Predictions of a model fitted to DFT for materials that may not exist (not calculations):

We ran ML-r2SCAN with HSE06 band edges on an Al substitutional on Ti (AlTi) in ZrTiSr2Ge2O10 (space group P-1) (in the growth that favours it most) (remark: further charges may be stable) and found that its formation energy with Fermi level at valence band top (charge 0) is 1.61 eV.
When a NiB contact on AlGaN2 (10-10) is calculated with ML-r2SCAN with HSE06 band edges (remark: this method failed a lab check), the hole barrier is 2.44 eV.
When Ba2CN (space group R3m) is calculated with ML-r2SCAN+rVV10, the electron mass (along c) is 1.43 m_e.
When MoTcSeS3 (space group P3m1) is calculated with ML-r2SCAN+rVV10 and r2SCAN, the largest shear thickness coupling k2 is 0.1 %.
We ran ML-r2SCAN+rVV10 on amorphous Zr58Cu42 oxide (remark: a learned potential made the glass) and found that its mean bond length is 2.129 Å.
We ran ML-DFT-r2SCAN on Ga2Fe3Sb (space group P6/mmm) and found that its size of the spin polarisation at Fermi level is 0.5 %.
We ran ML-r2SCAN+rVV10 on GaSe (0001) (P63/mmc) covered by α-GaGeTe (0001) and found that its interface dipole is -0.01 eV.
We ran ML-r2SCAN+rVV10 on hexagonal GaS (0001) covered by cubic YMg (100) and found that its interface dipole is -2.13 eV.